BABF [P-62c] / ML-r2SCAN meta-GGA / reflectance below the gap: 0.0577
Pt2BiAs [R-3m] / ML-r²SCAN+rVV10 / states at Fermi level with spin-orbit coupling: 0.450 per eV per atom
TaNb4Ga2SnW [C2/m] / ML-r2SCAN meta-GGA / reflectance (450 nm): 52.4 %
LiW2O5 [Cmcm] / ML-r2SCAN meta-GGA / daylight through a 10 nm film: 80.5 %
Fr2PdCl6 [Fm-3m] / ML-r²SCAN+rVV10 / volume: 30.1 Å³ per atom
Po3RuSe2S6 [P-6m2] / ML-r²SCAN+rVV10 and r²SCAN / largest thickness coupling k2: 0.62 %
BaPd2W [Pm] / ML-r2SCAN meta-GGA / resistivity times mean free path along best axis: 13.0 ×10⁻¹⁶ Ω m²
TaSrGa2Ge2 [P3m1] / ML-r2SCAN meta-GGA / colour CIELAB (L*): 75.0